ML-r2SCAN predicts that Ca5Nb2CdAg2O12 (Cm, #8) (T = 300 K) has a phonon thermal conductivity of the isotopically pure crystal of 2.16 W m-1 K-1. ML-r2SCAN+rVV10 predicts that cubic CdTe(100) with a cubic CdTe(110) overlayer, fit 2 (remark: this method failed a lab check) has an interfacial work of separation of 0.52 J/m2. ML-r2SCAN+rVV10 predicts that A15 Nb3Te(110) with a rhombohedral LaAlO3(10-14) overlayer (remark: this method failed a lab check) has an interfacial work of separation of 2.53 J/m2. ML-r2SCAN+rVV10, without spin-orbit coupling, over all directions gives ordered In0.5Al0.5F2 (P4/mbm, #127) a CBM effective mass of 0.62 m0. ML-HSE06 with spin–orbit coupling predicts that the In0.125Al0.6875Ga0.1875N–AlGaN (50% Al) heterointerface grown on Al0.5Ga0.5N(10−10) (remark: this method failed a lab check) has a valence-band offset (In0.125Al0.6875Ga0.1875N minus Al0.5Ga0.5N) of 0.04 eV. ML-HSE06 predicts that amorphous Ge13Si21As28S38 (at.%) (remark: a learned potential made the glass) has an estimated gap without tail states of 2.27 eV. ML-r2SCAN gives amorphous Pb14Ge15S71 (at.%) (remark: a learned potential made the glass) a low-frequency dielectric constant of 10.6. ML-PBEsol predicts that La2HfInC (P4/mmm, #123) has a ΔEf of -0.42 eV atom⁻¹. ML-r2SCAN+U and HSE06 predicts that Mn2InF5 (Pbcm) has an εs of 15.3. ML-r2SCAN+rVV10 predicts that amorphous (La2O3)0.299(TiO2)0.325(GeO2)0.299(HfO2)0.078 (remark: a learned potential made the glass) has a tensile modulus of 88 GPa. ML-r2SCAN gives the Ba7Bi3As3Ru6O34 (213) surface (I-42d, #122) a surface formation energy of 0.75 J/m2. ML-r2SCAN with HSE06's shift gives amorphous Ta28Se72 (at.%) (remark: a learned potential made the glass; this method failed a lab check) an estimated Tauc optical gap of 1.87 eV.